Neural-network predictions for possibly hypothetical materials.

formula & space group & system & functional & remark & result \\
\hline
Sc2Te2S & Pbcn & - & ML-HSE06 & - & predicted band gap 1.03 eV \\
ZrGeO$_4$ & Cmmm, orthorhombic & $\mathrm{Sb_{Ge}}$ & an ML model of the study of a defect (r2SCAN, against HSE06's band edges) & further charges may be stable & defect's formation energy in mid-gap, under the growth that favours it -1.03 eV \\